ML-DFT (r2SCAN) predicts that Au10CaNi (space group Pmmm) has an ε2^inter(1.5 eV) of 20.

ML-DFT (r2SCAN) predicts that DyFe2GeS2Sn4 (space group P21/c) has an ε2^inter(1.5 eV) of 22.

ML-DFT (r2SCAN) gives As2Rh3Y (space group P-3m1) an ε2^inter(1.5 eV) of 22.

ML-DFT (r2SCAN) gives Mg5Rh2Pd (space group Immm) an ε2^inter(1.5 eV) of 20.

ML-DFT (r2SCAN) predicts that AlAuCa (space group Pbcm) has an ε2^inter(1.5 eV) of 21.

ML-DFT (r2SCAN) gives Au4BiP2Sr (space group P4/mmm) an ε2^inter(1.5 eV) of 18.

ML-DFT (r2SCAN) predicts that Al11Ba2Si3Sr3Zr4 (space group I4mm) has an ε2^inter(1.5 eV) of 24.

ML-DFT (r2SCAN) predicts that Ca4La3ErMg16Ge16 (space group Cm) has an ε2^inter(1.5 eV) of 16.

ML-DFT (r2SCAN) predicts that Fe6Ni16Sn7 (space group Fm-3m) has an ε2^inter(1.5 eV) of 23.

ML-DFT (r2SCAN) predicts that SrCa2LaAl12Au2 (space group Immm) has an ε2^inter(1.5 eV) of 29.

ML-DFT (r2SCAN) predicts that Pd9TiZn2 (space group P4/mmm) has an ε2^inter(1.5 eV) of 36.

ML-DFT (r2SCAN) gives Hf4MgN7Ta3 (space group Amm2) an ε2^inter(1.5 eV) of 23.